Estimates for ideal, clean interfaces

formula; theory; remark; W_sep [J m⁻²]
film of La₂BiO₂(101) [I4/mmm] on ZnO(101̄0) [P6₃mc]; ML-estimated r²SCAN+rVV10; this method failed a lab check: work of separation; 1.21
film of InGaZnO₄(112̄0) [R3m] on PbS(111) [Fm3̄m]; ML-estimated r²SCAN+rVV10; -; 0.53
Cu(001) bonded to RuB₂(210); ML-estimated r²SCAN+rVV10; this method has passed no lab check, and failed one on pairs that react; 3.24
film of RhSi(111) [P2₁3] on MoS₂(0001) [R3m]; ML-estimated r²SCAN+rVV10; this method failed a lab check: work of separation; 1.25